{"compound": "Ti3GaFe", "space_group": "Pm-3m", "system": "(100) surface", "method": "ML-RPBE", "adsorption energy of H by RPBE [eV]": -0.8}
{"compound": "MgGa2Se4", "space_group": "I-42m", "system": "(001) surface", "method": "ML-RPBE", "adsorption energy of N by RPBE [eV]": 2.1}
{"compound": "(110) Tb2Ir2Ge surface", "space_group": "C2/c", "method": "ML-RPBE", "adsorption energy of C by RPBE [eV]": 2.1}
{"compound": "Ni3RhSi8", "space_group": "Pm-3m", "system": "(111) surface", "method": "ML-RPBE", "adsorption energy of H by RPBE [eV]": 0.0}
{"compound": "(10-17) Ge3SnTe4 surface", "space_group": "R-3m", "method": "ML-RPBE", "adsorption energy of O by RPBE [eV]": 1.2}
{"compound": "(001) YTi3C3N surface", "space_group": "P4/nmm", "method": "an ML model of the study of adsorption in HSE06+D4 (starting from r2SCAN's structures)", "adsorption energy of NH3 by HSE06+D4 [eV]": -0.8}
{"compound": "Ba2In4PdRh", "space_group": "Cmmm", "system": "(010) surface", "method": "ML-r2SCAN meta-GGA", "adsorption energy of H2O by r2SCAN [eV]": -0.7}
{"compound": "(010) Ru2AuSc3 surface", "space_group": "Immm", "method": "an ML model of the study of adsorption in HSE06 (starting from r2SCAN's structures)", "adsorption energy of S by HSE06 [eV]": -2.9}